tetragonal ScCr2Si2 [I4/mmm] by ML-r²SCAN → plasma frequency 3.3 eV
orthorhombic GaSnP3 [Pnma] by ML-r²SCAN → plasma frequency 0.9 eV
tetragonal Sn9GaBi2 [P4/mmm] by ML-r²SCAN → plasma frequency 8.0 eV
hexagonal Nb2Ni3Al [P63/mmc] by ML-r²SCAN → plasma frequency 3.1 eV
NbCu8Rh2W [Cmmm] by ML-r²SCAN → plasma frequency 3.7 eV
cubic CaCuAuGa [F-43m] by ML-r²SCAN → plasma frequency 6.5 eV
tetragonal Ni2RuMgC [P4/mmm] by ML-r²SCAN → plasma frequency 1.8 eV
tetragonal Ca2Zr5Sn3 [P-4m2] by ML-r²SCAN → plasma frequency 2.4 eV
cubic TbZrCu6 [Fm-3m] by ML-r²SCAN → plasma energy in r2SCAN 4.4 eV
orthorhombic TaMgPd6 [Pmm2] by ML-r²SCAN → plasma frequency 3.5 eV
orthorhombic Nb12HfIn3 [Pmmm] by ML-r²SCAN → plasma frequency 3.0 eV
orthorhombic Ni4SnAs3 [Pmm2] by ML-r²SCAN → plasma frequency 5.2 eV
Sc3Ti4Nb2Sb9Ir6 [C2/m] by ML-r²SCAN → plasma frequency 1.7 eV
CaHf4CN4 [R-3m] by ML-r²SCAN → plasma frequency 5.2 eV
trigonal Cu2Ag9Pd [P-31m] by ML-r²SCAN → plasma frequency 7.4 eV
trigonal Nb2W3Mo4 [P-3m1] by ML-r²SCAN → plasma frequency 6.8 eV
monoclinic Eu2Y3Te6 [C2/m] by ML-r2SCAN+rVV10 → plasma frequency 1.3 eV
Ti7TlFeIr [C2] by ML-r²SCAN → plasma frequency 1.8 eV
TaCuGaAl [Pmmm] by ML-r²SCAN → plasma frequency 5.3 eV
tetragonal ordered Mg0.5Zn0.5Co [P4/mmm] by ML-r²SCAN → plasma frequency 4.9 eV
tetragonal MgAl5Ni2Pd4 [P4/mmm] by ML-r²SCAN → plasma frequency 6.5 eV
tetragonal La2MnZnC [P4/mmm] by ML-r²SCAN → plasma frequency 2.8 eV
SiNiNpO3 [Cmcm] by ML-r²SCAN → plasma frequency 1.7 eV
tetragonal TaNb4C4 [I4/m] by ML-r2SCAN, from the Fermi surface → mean plasma frequency 4.1 eV